Estimates from a network trained on simulations for materials that may not exist (not simulated directly)

Calculations on Ge33Ta14Se53 glass with ML-r2SCAN (remark: a learned potential made the glass) yield a static dielectric constant of 17.1.
Calculations on IrLiRb2F6 (#225) with ML-r2SCAN yield a valence-band hole effective mass of 10.7 m_0.
With ML-HSE06, we obtain for CuK2Br2Cl2 (#64) an estimated band gap of 2.41 eV.
With ML-r2SCAN+rVV10 with HSE06 band edges, we obtain for the Y2SiO5(20-1) [C2/c]/CdZnTe2(100) [P-4m2] [zincblende (110)] interface a valence band discontinuity ΔE_v (positive if higher in Y2SiO5) of -2.84 eV.
With ML-r2SCAN+rVV10 with HSE06 band edges, we obtain for a FeAl3Si2(110) [Pbcn]/PtGeSe(010) [Pca2_1] Schottky contact (remark: this method failed a lab check) a barrier height Φ_Bn of 0.21 eV.
Calculations on amorphous Sb91La9 oxide with an ML model of a learned potential yield a mass density ρ_m of 4.59 g/cm³.
With ML-r2SCAN+rVV10, we obtain for IrNiTe4 (#10) an E_form of -0.29 eV atom⁻¹.
With ML-r2SCAN, we obtain for TiMnN2 (0 0 1) (#129) an energy of hydrogen adsorption with the regularized-restored SCAN (r²SCAN) functional of 0.01 eV.